# ML estimates (not calculations)

Task: estimate the ML-r²SCAN+rVV10 with HSE06 band edges result for FeP2(010) on a WSe2(0001) substrate.
Answer: valence band offset (FeP2 relative to WSe2) -1.0 eV

Task: estimate the ML-r²SCAN+rVV10 with HSE06 band edges result for HgCdTe2(001) [zincblende (100)] on a CdP2(100) substrate.
Answer: valence band offset (HgCdTe2 relative to CdP2) 0.0 eV

Q: What does ML-r²SCAN+rVV10 with HSE06 band edges give for P-4m2 InGaAs2(001) [zincblende (100)] on P63/mmc MoTe2(0001)?
A: The valence band offset (InGaAs2 relative to MoTe2) is 0.8 eV.

Q: What does ML-r²SCAN+rVV10 with HSE06 band edges give for SnSe2(0001) on a CuInSe2(101) substrate?
A: The valence band offset (SnSe2 relative to CuInSe2) is -0.5 eV.

Task: estimate the ML-r²SCAN+rVV10 with HSE06 band edges result for TlSe(110) on a La2Pd2O5(100) substrate.
Answer: valence band offset (TlSe relative to La2Pd2O5) 1.5 eV

Q: What does ML-r²SCAN+rVV10 with HSE06 band edges give for monoclinic ZrO2(11-1) on a tetragonal BaTiO3(100) substrate?
A: The valence band offset (ZrO2 relative to BaTiO3) is -0.2 eV.

Q: What does ML-r²SCAN+rVV10 with HSE06 band edges give for Ge4As2Te7(0001) on a K3As(0001) substrate, fit 2?
A: The valence band offset (Ge4As2Te7 relative to K3As) is 0.2 eV.

Task: estimate the ML-r²SCAN+rVV10 with HSE06 band edges result for LaGaO3(001) on a hexagonal BN(0001) substrate.
Answer: valence band offset (LaGaO3 relative to BN) -0.8 eV

Task: estimate the ML-r²SCAN+rVV10 with HSE06 band edges result for SiB3(010) on a CaZnF4(101) substrate.
Answer: valence band offset (SiB3 relative to CaZnF4) 4.6 eV

Q: What does ML-r²SCAN+rVV10 with HSE06 band edges give for Ba3SiO5(110) on a Lu2O3(100) substrate?
A: The valence band offset (Ba3SiO5 relative to Lu2O3) is 0.9 eV.

Q: What does ML-r²SCAN+rVV10 with HSE06 band edges give for GaSb(100) on a Bi2Se3O10(110) substrate?
A: The valence band offset (GaSb relative to Bi2Se3O10) is 3.9 eV.

Q: What does ML-r²SCAN+rVV10 with HSE06 band edges give for orthorhombic BaTiO3(010) on a Sr2Si(001) substrate?
A: The valence band offset (BaTiO3 relative to Sr2Si) is -3.3 eV.

Task: estimate the ML-r²SCAN+rVV10 with HSE06 band edges result for ScAlN2(010) [wurtzite (10-10)] on a cubic SrZrO3(110) substrate.
Answer: valence band offset (ScAlN2 relative to SrZrO3) 1.8 eV

Task: estimate the ML-r²SCAN+rVV10 with HSE06 band edges result for SrHCl(001) on a ScAlN2(100) [wurtzite (11-20)] substrate.
Answer: valence band offset (SrHCl relative to ScAlN2) -1.8 eV

Task: estimate the ML-r²SCAN+rVV10 with HSE06 band edges result for FeP2(001) on a hexagonal MoTe2(0001) substrate.
Answer: valence band offset (FeP2 relative to MoTe2) -0.1 eV

Q: What does ML-r²SCAN+rVV10 with HSE06 band edges give for Pnnm OsSb2(010) on I-42d MgSiAs2(110)?
A: The valence band offset (OsSb2 relative to MgSiAs2) is 0.0 eV.